Machine-learning estimates, not calculations

{"compound": "wurtzite ZnO", "space_group": "P63mc", "system": "Hf on Zn's site next to Te on O's site", "method": "ML-estimated DFT-HSE06", "complex binding energy for Hf_Zn²⁺ + Te_O⁰ -> (Hf_Zn-Te_O)²⁺ (positive if bound) [eV]": 0}
{"compound": "wurtzite AlN", "space_group": "P63mc", "system": "Hf on Al's site next to P on Al's site", "method": "estimated DFT-HSE06", "remark": "shallow levels aren't counted", "double acceptor level (−/2−) above Ev [eV]": 5.24}
{"compound": "GaAs", "space_group": "F-43m", "system": "C migration by the interstitial mechanism, zinc-blende, charge -2", "method": "ML-estimated DFT-r2SCAN", "migration barrier [eV]": 1.04}
{"compound": "GaN", "system": "Ca–Cu complex (Ca_Ga–Cu_Ga)", "method": "surrogate DFT-HSE06", "remark": "shallow levels aren't counted", "donor level (+/0) above Ev [eV]": 0.12}
{"compound": "ZrO2", "space_group": "P21/c", "system": "Fe migration by the interstitial mechanism, monoclinic, charge +2", "method": "estimated DFT-r2SCAN", "migration barrier [eV]": 3.24}
{"compound": "sinoite (Si2N2O)", "system": "Sr–H complex (Sr_Si–H_i)", "method": "estimated DFT-HSE06", "remark": "shallow levels aren't counted", "transition level (−/3−) below Ec [eV]": 0.88}
{"compound": "bixbyite Y2O3", "system": "interstitial Cl diffusion, q=-1", "method": "surrogate DFT-HSE06", "migration barrier [eV]": 1.55}
{"compound": "corundum Al2O3", "system": "interstitial Zr diffusion, q=0", "method": "surrogate DFT-HSE06", "migration barrier [eV]": 2.12}
{"compound": "cubic BAs", "space_group": "F-43m", "system": "In–Sb complex (In_B–Sb_B)", "method": "ML-DFT-HSE06", "complex binding energy for Fermi energy at the conduction band edge (positive if bound) [eV]": -0.18}
{"compound": "hexagonal La2O3", "system": "diffusion of the Ga_O-V_O complex, q=+1", "method": "ML-estimated DFT-r2SCAN", "migration barrier [eV]": 2.24}
{"compound": "CdTe", "system": "Fe–Fe complex (Fe_Cd–Fe_i)", "method": "ML-predicted DFT-HSE06", "remark": "shallow levels aren't counted", "double donor level (2+/+) above Ev [eV]": 0.42}
{"compound": "antiferrodistortive SrTiO3", "system": "S–Sr complex (S_O–Sr_O)", "method": "estimated DFT-HSE06", "complex binding energy for S_O⁰ + Sr_O⁴⁺ -> (S_O-Sr_O)⁴⁺ (positive if bound) [eV]": 0.44}
{"compound": "diamond-cubic C", "system": "interstitial As diffusion, q=+1", "method": "estimated DFT-r2SCAN", "migration barrier [eV]": 4.29}
{"compound": "α-quartz GeO2", "system": "interstitial Nb diffusion, q=+5", "method": "estimated DFT-r2SCAN", "migration barrier [eV]": 1.35}
{"compound": "rhombohedral LaAlO3", "system": "Mg–P complex (Mg_La–P_Al)", "method": "ML-DFT-HSE06", "complex binding energy for Fermi energy at the conduction band edge (positive if bound) [eV]": 0.24}
{"compound": "rutile SnO2", "space_group": "P42/mnm", "system": "F–Fe complex (F_O–Fe_i)", "method": "estimated DFT-HSE06", "remark": "shallow levels aren't counted", "transition level (4+/3+) above Ev [eV]": 0.39}
{"compound": "CaF2", "space_group": "Fm-3m", "system": "C on F's site next to interstitial Mn", "method": "surrogate DFT-HSE06", "remark": "shallow levels aren't counted", "acceptor level (0/−) above Ev [eV]": 6.75}
{"compound": "HfO2", "space_group": "Pca21", "system": "Al on Hf's site next to interstitial F", "method": "estimated DFT-HSE06", "remark": "shallow levels aren't counted", "transition level (0/2−) above Ev [eV]": 1.79}
{"compound": "HfZrO4", "space_group": "Pc", "system": "Cd–W complex (Cd_Hf–W_Hf), ordered alloy phase", "method": "ML-predicted DFT-HSE06", "remark": "shallow levels aren't counted", "triple acceptor level (2−/3−) below Ec [eV]": 0.6}
{"compound": "InGaZnO4", "space_group": "P2/m", "system": "Be–I complex (Be_Zn–I_O), ordered alloy phase", "method": "ML-estimated DFT-HSE06", "remark": "shallow levels aren't counted", "triple donor level (3+/2+) below Ec [eV]": 2.62}
{"compound": "Cu2O", "space_group": "Pn-3m", "system": "interstitial Cl next to interstitial F", "method": "surrogate DFT-HSE06", "remark": "shallow levels aren't counted", "acceptor level (0/−) above Ev [eV]": 1.36}
{"compound": "zinc-blende ZnS", "system": "interstitial Ti diffusion, q=+4", "method": "ML-predicted DFT-r2SCAN", "migration barrier [eV]": 1.95}
{"compound": "MgO", "system": "Ti–N complex (Ti_Mg–N_i)", "method": "ML-predicted DFT-HSE06", "complex binding energy for Ti_Mg⁺ + N_i⁰ -> (Ti_Mg-N_i)⁺ (positive if bound) [eV]": 1.84}
{"compound": "Si", "system": "Co–Fe complex (Co_i–Fe_i)", "method": "ML-estimated DFT-HSE06", "complex binding energy for Co_i⁺ + Fe_i⁰ -> (Co_i-Fe_i)⁺ (positive if bound) [eV]": 0.28}